Estimated by a model fitted to DFT

Crystal	Space group	System	Method	Eb (positive = bound) for (Ta_Hf–Ni_i)⁻⁵ formed from Ta_Hf⁻³ + Ni_i⁻² [eV]
HfO2	Pca21	Ta on Hf's site next to interstitial Ni	ML-predicted HSE06	0.75